Machine-learning estimates, not calculations

We ran estimated r2SCAN+rVV10 on CoSi2(111) (Fm-3m) on top of CoSi(100) (P213) and found that its W_sep is 3.09 J/m2.
We ran estimated r2SCAN+rVV10 on P4/mmm SrNb4O6(001) on Pm-3m RuAl(100) and found that its W_sep is 3.51 J/m2.